Within an ML model of the study of adsorption in HSE06+D4 (starting from r2SCAN's structures), the (101) surface of Li8SrAl4 (I4/mmm) is found to have an energy of adsorption of sulfur from D4-corrected HSE06 of -2.96 eV.
Within ML-r2SCAN with HSE06's shift, amorphous Ta54Y42Mo4 oxide (remark: a learned potential made the glass; this method failed a lab check) is found to have an estimated optical band gap Eg from the Tauc plot of 4.60 eV.
Within ML-r²SCAN, the interchange of one Ag atom and one In atom in silver indium selenide (No. 122) (charge: 0) is found to have an antisite pair formation energy (nearby sites) of 1.05 eV.
Mg2ScNbO6 (No. 146) was studied in ML-r2SCAN and HSE06, where its high-frequency relative permittivity equals 3.94.
Within ML-DD-RSH-CAM, Cl vacancy in BaY2Ge2O7Cl2 (P-1) (remark: further charges may be stable) is found to have a (+/0) defect level above the top of the valence band of 6.07 eV.
Within ML-r2SCAN+rVV10 with HSE06 band edges, cubic Ge(111) covered by P-AuBr(001) is found to have a barrier height for holes going from AuBr to Ge of -1.25 eV.
Within ML-r²SCAN, the Fe6IrGe (312) surface (No. 123) is found to have a γ_surf of 2.18 J/m².
Within ML-r2SCAN+D4, Y2BrNO8 (No. 39) is found to have an incompressibility of 68 GPa.